monoclinic BCuSSe (space group Cc), N atom occupying a Se lattice site (NSe), in the growth that favours it most by ML-r2SCAN with HSE06 band edges (remark: further charges may be stable) => formation energy with Fermi level in mid gap 2.18 eV
rhombohedral In3O7P (space group R3m), O vacancy (VO), in the growth that favours it most by ML-r2SCAN with HSE06 band edges (remark: further charges may be stable) => formation energy with Fermi level in mid gap -0.72 eV
monoclinic Cu2HgIn2S5 (space group Cm), Li atom occupying a Hg lattice site (LiHg), in the growth that favours it most by ML-r2SCAN with HSE06 band edges (remark: further charges may be stable) => formation energy with Fermi level in mid gap 0.10 eV
cubic ordered AlSb0.75As0.25 (space group P-43m), Al vacancy (VAl), in the growth that favours it most by ML-r2SCAN+rVV10 with HSE06 band edges (remark: further charges may be stable) => formation energy with Fermi level in mid gap 2.55 eV